Neural-network predictions for materials that may not exist (not first-principles results)

1. K4Pt3Au10 (space group I4/mmm): ML-r2SCAN modulus of elasticity 67 GPa